Formula, Symmetry, System, Functional, Remark, Result
plutonium uranium bromide (PuUBr6), C2/m, -, ML-r²SCAN+U+rVV10, -, hole mass 8 m_e
F-43m GaN(110) on Fm-3m Rb2Se(110), -, -, ML-r²SCAN+rVV10 with HSE06 band edges, -, valence offset (film less substrate) -0.3 eV
NaHgSbS3, C2/c, "neutral vacancy on the sulfur sublattice, S-rich", ML-r²SCAN+rVV10, -, formation energy 1.4 eV
copper zinc hafnium telluride (Cu2ZnHfTe4), I-4, -, ML-HSE06 hybrid DFT, -, estimated band gap 1.7 eV
monolayer WSi2N4/W(100) interface, -, -, ML-r²SCAN+rVV10 with HSE06 band edges, this method failed a lab check, electron barrier 0.3 eV
ZnCuSn2Pt4 intermetallic, P4/mmm, -, ML-r2SCAN meta-GGA, -, bulk modulus 176 GPa
P-3m1 Pd3P2S8(0001) contacted by Fm-3m Al(111), -, -, ML-r²SCAN+rVV10 with HSE06 band edges, this method failed a lab check, electron barrier 0.5 eV
Mg3Cu4Sn6 intermetallic, I4/mmm, -, ML-r2SCAN meta-GGA, -, plasma frequency 5.9 eV